Output of a DFT surrogate for materials that may not exist.

ML-r²SCAN predicts that Co₃NiGa₄ (space group P4/mmm, tetragonal) has a modulus of rigidity of 84 GPa.

ML-r²SCAN gives Ba₂Mg₅Li₃ (space group P4̄m2, tetragonal) a modulus of rigidity of 9.3 GPa.

ML-r2SCAN+rVV10 gives Al₄GeSb₂Te (space group I4̄2m, tetragonal) a modulus of rigidity of 32.4 GPa.

ML-r²SCAN gives TaCr3Ge2C2 (space group P3m1) a modulus of rigidity of 87 GPa.

ML-r²SCAN gives Li₉Mg₈Ni₂ (space group Cmmm, orthorhombic) a modulus of rigidity of 16.1 GPa.

ML-r²SCAN gives LaCd₂ZnP (space group P4/nmm, tetragonal) a modulus of rigidity of 34.9 GPa.

ML-PBEsol predicts that Hf5Zr2AlBi2P2 (space group I4/mcm) has a modulus of rigidity of 66 GPa.

ML-PBEsol gives Y₅Sn₂Te₅ (space group I4/mmm, tetragonal) a modulus of rigidity of 33.0 GPa.

ML-r2SCAN+rVV10 predicts that Rb2Na6SnS3Br22 (space group Pc) has a modulus of rigidity of 5.7 GPa.

ML-r2SCAN+rVV10 predicts that CsNaPuPaTe4 (space group P2/m) has a modulus of rigidity of 16.0 GPa.

ML-r²SCAN predicts that La2Pt4AgGe3 (space group P-4m2) has a modulus of rigidity of 23.0 GPa.

ML-r2SCAN+rVV10 gives Cd3Te2S (space group Cc) a modulus of rigidity of 14.4 GPa.

ML-r2SCAN+rVV10 gives La₄CoTe₂ (space group I4/mmm, tetragonal) a modulus of rigidity of 25.7 GPa.

ML-r²SCAN gives ZrTa3C4 (space group Cmmm) a modulus of rigidity of 224 GPa.

ML-r²SCAN predicts that Fe₂CoOs (space group Cmcm, orthorhombic) has a modulus of rigidity of 99 GPa.

ML-r2SCAN+rVV10 gives Hg₃As₄S₈ (space group P2₁/c, monoclinic) a modulus of rigidity of 12.0 GPa.